Cl₆SiZn [R3̄] / ML-r2SCAN meta-GGA / electronic permittivity by r2SCAN: 3.35
HgₓMg₁₋ₓS (x = 0.4375)/InₓGa₁₋ₓP (x = 0.3125) heterojunction on a (110) Hg₀.₄₃₇₅Mg₀.₅₆₂₅S substrate / ML-HSE06 + SOC (remark: this method failed a lab check) / hole barrier from the first layer into the second: -1.11 eV
amorphous silicon barium oxynitride (Si₀.₈₈Ba₀.₁₂O₀.₆₆₄N₀.₈₁₁) / ML-r2SCAN+rVV10 (remark: a learned potential made the glass) / formation energy: -1.90 eV/atom
Co₂RhSn₃ [Pmma] / ML-r2SCAN meta-GGA / predicted band gap: 0.00 eV
Sc₂Sr₂Te₅ [P1̄], native Sr interstitial (Srᵢ), at the defect's most favorable μ limit / ML-r2SCAN with HSE06 band edges (remark: further charges may be stable) / formation energy with Fermi level in mid gap: 1.76 eV
Fe–B–P amorphous alloy (73 at.% Fe, 15 at.% B and 12 at.% P) / ML-r2SCAN meta-GGA (remark: a learned potential made the glass; the modulus is about 15% above a fully relaxed glass's) / Young's modulus: 165 GPa
amorphous La83Nb17 oxide / ML-r2SCAN+rVV10 (remark: a learned potential made the glass) / formation energy: -3.58 eV/atom
AsO₄₈Sc₁₅Si₁₆ [Cm] / ML-HSE06 hybrid DFT / predicted band gap: 2.19 eV